Estimates from a network trained on simulations for real and hypothetical materials

Crystal  Symmetry  System  Theory  Remark  Result
HfGeSe3  Pnma, No. 62  -  ML-r²SCAN+rVV10  -  κ_L (avg., isotopically pure, 300 K, r2SCAN-BTE) 2.58 W m⁻¹ K⁻¹
amorphous Sb24Si11Se65  -  -  an ML model of a learned potential  -  density (d) 4.47 g/cm³
amorphous B2O3/Ta2O5-doped SiO2 (3.8 mol% B2O3 and 3.8 mol% Ta2O5)  -  -  ML-r²SCAN  a learned potential made the glass  ε_s 4.17
P-6m2 LiPd(0001) on P-3m1 SrMg2As2(0001)  -  -  ML-r²SCAN+rVV10 with HSE06 band edges  this method failed a lab check  barrier height Φ_Bn 0.83 eV
CaMgGe2O6  R3  interstitial Mg  an ML model of the study of a defect (r²SCAN, against HSE06's band edges)  further charges may be stable  E_f(defect) at E_F = (E_V + E_C)/2 for the most favorable chemical potentials 1.47 eV
junction between InxGa1−xN (x = 0.25) and InxGa1−xN (x = 0.125) on ZnO(10−10)  -  -  ML-HSE06 + SOC  this method failed a lab check  valence band offset E_v(In0.25Ga0.75N) − E_v(In0.125Ga0.875N) 0.06 eV
amorphous Fe50Hf33Bi17 oxide  -  -  ML-r²SCAN with HSE06's shift  a learned potential made the glass; this method failed a lab check  estimated optical band gap (Tauc) 3.88 eV
MnCoGe2F12  I222, No. 23  -  ML-r²SCAN+U  -  m_h* 24.7 mₑ
BaY4Si5O17  P21/m, No. 11  Ca-on-Si substitution  ML-r²SCAN with HSE06 band edges  further charges may be stable  (0/-) level relative to the valence band maximum 1.82 eV
Ni(001) on YOF(0001) (rhombohedral oxyfluoride structure)  -  -  ML-r²SCAN+rVV10  this method failed a lab check  work of separation W_sep 0.62 J/m2
Tl3Ir on a-SiO2  -  -  ML-r²SCAN  a learned potential made the glass  unrelaxed work of adhesion 0.13 J/m2
C6H8Cu2Cl2N2  P-1, No. 2  -  ML-r²SCAN+rVV10  -  average electron effective mass 5.7 mₑ
Li3TaO4 (lithium orthotantalate)  C2/c, No. 15  Li interstitial migration, ion charge: 1, path: the easiest  ML-r²SCAN on a learned potential's paths  -  activation energy for migration 0.34 eV
Fm-3m BaSe(100) on Fd-3m C(100)  -  -  ML-r²SCAN+rVV10 with HSE06 band edges  -  valence band offset E_v(BaSe) − E_v(C) -0.05 eV
a-W0.82Mg0.18O0.74N1.26  -  -  ML-r²SCAN  a learned potential made the glass  ε_s 18.1
AlVO4 (aluminum vanadate)  I-43d, No. 220  -  ML-r²SCAN  without LO-TO splitting  highest Γ-point phonon frequency 1103 cm⁻¹